Estimates from a network trained on simulations (not calculations).

## GaTm3O6 (P-1), (010) surface
ML-DFT-r2SCAN results
remark: 4f levels left out
ionization energy: 6.16 eV

## LaK3As2(100) surface (Ibam)
ML-r2SCAN+rVV10 results
ionization energy: 2.22 eV

## MgLiB15C3N12(0001) surface (P-3)
ML-DFT-r2SCAN results
ionization energy: 3.76 eV

## Sm2Ni2O7 (Fd-3m), (110) surface
ML-DFT-r2SCAN results
remark: 4f levels left out
ionization energy: 4.85 eV

## Ti2AlAgO6(010) surface (Immm)
ML-DFT-r2SCAN results
ionization energy: 6.22 eV

## Ta2O5 (tantalum pentoxide) (Pm-3m), (110) surface plane
ML-DFT-r2SCAN results
ionization energy: 7.19 eV

## VBa3Se5(100) surface (Pnma)
ML-r2SCAN+rVV10 results
ionization energy: 3.70 eV

## MgMnCaP2(111) surface (P2_1/m)
ML-DFT-r2SCAN results
ionization energy: 3.77 eV

## Be2AgBO4(101) surface (Pmn2_1)
ML-r2SCAN+rVV10 results
ionization energy: 5.60 eV

## PbZrO3 (lead zirconate) (Pba2), (100) surface plane
ML-r2SCAN+U results
ionization energy: 5.41 eV

## GaNaGe2O6(201) surface (C2/c)
ML-r2SCAN+rVV10 results
ionization energy: 7.21 eV

## Tl4As2O7(0001) surface (P-3m1)
ML-r2SCAN+rVV10 results
ionization energy: 5.50 eV

## Bi2Pd3S6 (P-3m1), (0001) surface
ML-DFT-r2SCAN results
ionization energy: 5.68 eV

## Zr8Mg6Ba2O23(10-10) surface (R3)
ML-DFT-r2SCAN results
ionization energy: 3.06 eV

## ScNa3O4(101) surface (P-42m)
ML-DFT-r2SCAN results
ionization energy: 3.61 eV

## Gd4AlGe2WO14(0001) surface (R3m)
ML-r2SCAN+rVV10 results
ionization energy: 4.26 eV